Predictions of a model fitted to DFT for known or invented materials (not first-principles results)

Crystal & Symmetry & Case & Theory & Surface energy σ [J m⁻²] \\
\hline
Li7Mg8CdOF23 & Pm & (001) surface & ML-r²SCAN+rVV10 & 0.71 \\